Estimated by a model fitted to DFT

β-Si3N4, Ta_Si-Zr_Si pair | ML-predicted HSE06 (remark: shallow levels aren't counted) | E(0/-) - E_VBM 3.99 eV
rutile GeO2 (P42/mnm), Na_Ge-P_O pair | estimated HSE06 | E_bind (> 0 is attractive) for (Na_Ge–P_O)^{4+} from Na_Ge^{-} + P_O^{5+} 6.52 eV
SiC (F-43m), magnesium diffusing interstitially, 3C, charge state +2 | ML-predicted HSE06 | migration barrier 2.56 eV
β-Ga2O3 (C2/m), Ag on Ga's site next to Br on O's site | ML-estimated HSE06 (remark: shallow levels aren't counted) | E(+/0) - E_VBM 1.19 eV